A fitted model's guesses for known or invented materials (not simulated directly):

ML-r²SCAN+rVV10 predicts that hafnium magnesium silicon aluminum oxide glass (Hf0.41Mg0.24Si0.21Al0.14O1.69) (remark: a learned potential made the glass) has a formation energy per atom of -3.35 eV atom⁻¹.
ML-DFT (r2SCAN) predicts that glassy Co-B-Mo-Pb (13 at.% B, 7 at.% Mo and 6 at.% Pb, balance Co) (remark: a learned potential made the glass) has a formation energy per atom of 0.16 eV atom⁻¹.